| formula | space group | case | functional | remark | result |
|---|---|---|---|---|---|
| Mg₂SiAsPo₂ | P4̄m2 | - | ML-r²SCAN | - | bulk modulus 37.1 GPa |
| Li₂TcNi₂Br₁₀ | I4/mmm | - | ML-r2SCAN+U+rVV10 and HSE06 | - | ε∞ 4.27 |
| SrTiSn₆O₁₂ | P1̄ | - | ML-r²SCAN | - | ε∞ 5.08 |
| single-layer Sb₂Te₃/Fe(110) | - | - | ML-r2SCAN+rVV10 with HSE06 band edges | this method failed a lab check | n-type Schottky barrier -0.25 eV |
| film of α-W(111) on rhombohedral Ga₂O₃(011̄2) | - | - | ML-r2SCAN+rVV10 with HSE06 band edges | this method failed a lab check | n-type Schottky barrier 0.86 eV |
| Cs₂WBr₆ | Fm3̄m | - | ML-r2SCAN+U+rVV10 | without LO-TO splitting | highest Γ-point phonon frequency 217 cm^-1 |
| In₀.₈₁₂₅Ga₀.₁₈₇₅As₀.₃₇₅P₀.₆₂₅–In₀.₈₇₅Ga₀.₁₂₅As₀.₁₈₇₅P₀.₈₁₂₅ heterointerface, pseudomorphic on InP(001) | - | - | ML-HSE06 with spin–orbit coupling | this method failed a lab check | valence band step from the second layer to the first layer 0.09 eV |
| glassy Sr₀.₆₁Si₀.₂₈Ta₀.₁₁O₁.₁₄₃N₀.₂₀₂ | - | - | ML-r²SCAN | a learned potential made the glass | predicted Eg (with band tails) 3.14 eV |
| Ta₂Cr₃Ni₇Ir₃Pt₆ | Ima2 | - | ML-r²SCAN | - | predicted band gap 0.00 eV |
| TaSn2 on InAlAs2(110) | - | - | ML-r²SCAN | - | interfacial energy γ 0.88 J/m^2 |
| CsSbS₂ | P2₁/c | Hᵢ defect, optimal growth conditions for forming the defect | ML-r2SCAN+rVV10 with HSE06 band edges | further charges may be stable | formation energy (EF = Eg/2) 1.15 eV |
| Li₂ZnSnO₄ | Pmn2₁ | - | ML-r2SCAN+U | - | predicted band gap 2.55 eV |
| C₂₂H₁₈N₂O₄ | P1̄ | - | ML-r2SCAN+rVV10 | - | formation energy -0.15 eV/atom |
| Dy₃ONS₂ | C2/m | V_S defect, optimal growth conditions for forming the defect | ML-r2SCAN with HSE06 band edges | further charges may be stable | formation energy (EF = Eg/2) 0.80 eV |
| glassy Hf₀.₄₁Al₀.₃₆Zr₀.₂₃O₁.₃₆₉N₀.₃₀₁ | - | - | ML-r²SCAN | a learned potential made the glass | zero-frequency dielectric constant 18.2 |
| KNdTe₂(101̄4) deposited on MgSe₂(100) | - | - | ML-r2SCAN+rVV10 with HSE06 band edges | 4f levels left out | valence band step from the substrate to the film 0.55 eV |